Machine-learning estimates, not calculations

* monoclinic ZrO2, Be-on-Zr substitution next to Be at a site normally held by Zr: surrogate HSE06 binding energy of the pair in charge state -1 1.61 eV
* c-In2O3, Ga at a site normally held by In and one Fe atom in an interstitial position on neighbouring sites: ML-estimated HSE06 (remark: shallow levels aren't counted) transition level above valence band (+3/+2) 0.91 eV
* wurtzite GaN, Sn_Ga-Y_Ga pair: ML-predicted HSE06 binding energy with pair and constituents neutral -0.03 eV
* ZnTe (F-43m), Ga in interstitial configuration, q = -1, zinc-blende: ML-estimated r2SCAN migration energy 0.8 eV
* HfO2 (P21/c), migration of interstitial Fe, monoclinic, charge 0: surrogate HSE06 migration energy 2.36 eV
* bulk 2H-MoS2, P_S substitutional defect paired with Sn substituting for Mo at nearest-neighbour distance: surrogate HSE06 energy lowering upon pairing, P_S(-1) + Sn_Mo(-2) → P_S–Sn_Mo(-3) -0.88 eV
* Hf0.5Zr0.5O2 in hafnia's polar orthorhombic form, with Hf and Zr in alternate (001) planes, Hf_i defect directly beside the Al-on-Zr substitution: estimated HSE06 (remark: shallow levels aren't counted) position of the +3/+1 level above the VBM 4.08 eV
* 4H-SiC, Co atom at an interstitial site next to a Si atom at an interstitial site: surrogate HSE06 binding energy for all-neutral constituents 1.82 eV
* diamond cubic Si (Fd-3m), Pd_Si-Sb_Si complex: estimated HSE06 binding energy in the neutral charge state 0.85 eV
* wurtzite AlN (P63mc), Ga on N's site next to interstitial H: ML-estimated HSE06 binding energy of the pair in charge state +1 1.15 eV
* TiO2 (I41/amd), +3 state of the interstitial Y atom, anatase: ML-estimated HSE06 rate-limiting migration barrier 1.37 eV
* Ge (Fd-3m), H_Ge–V_Ge complex in charge state -2, diamond-cubic: ML-predicted HSE06 migration barrier 1.6 eV